# Properties predicted by machine learning for possibly hypothetical materials (not first-principles results)

Q: What does ML-r2SCAN give for Th2Ti4Nb2Si5C3 (space group C2/c)?
A: The spectral reflectance R(λ) at 633 nm is 50.0 %.

Q: What does ML-r2SCAN+rVV10 give for Ti2S3I3Br8 (space group P1)?
A: The density-of-states mass md* for holes is 6.3 m₀.

Task: estimate the ML-r2SCAN+rVV10 result for VAs4(100) (space group #124).
Answer: directionally averaged tensile surface stress 0.47 N/m

Q: What does ML-r2SCAN give for Ni8SbAs2 (space group #12)?
A: The visible light transmittance of a 10 nm film is 29.4 %.

Q: What does ML-r2SCAN give for Fe8Se9O3 (space group #14)?
A: The Debye sound velocity vD is 2.08 km/s.

Task: estimate the ML-r2SCAN with HSE06 band edges result for the ScNiGa2/AlGaAs2(110) metal-semiconductor junction (remark: this method failed a lab check).
Answer: Schottky barrier to the valence band 1.03 eV

Q: What does ML-r2SCAN+rVV10 and r2SCAN give for spinel ZnY2S4?
A: The αe is 0.95.

Q: What does ML-r2SCAN give for Ag3Mg9Pt (space group #12)?
A: The largest principal value of ωp is 6.09 eV.

Q: What does ML-r2SCAN give for Rh5Sc2C4 (space group #69)?
A: The ratio of absorption cross-section to particle volume for a small sphere suspended in water at wavelengths of 700 to 1350 nm is 5.06 μm²/μm³.

Q: What does ML-r2SCAN+rVV10 shifted to the HSE06 gap give for C12H6N4B2Cr2 (space group P21/c)?
A: The index of refraction at 589 nm is 2.25.

Q: What does ML-r2SCAN give for Zr7UMn4Sn4 (space group P-3m1)?
A: The reflectance dip wavelength is 482 nm.

Q: What does ML-r2SCAN+rVV10 give for an Ag(111) coating on YAlO3(100)?
A: The interlayer distance at the interface is 2.28 Å.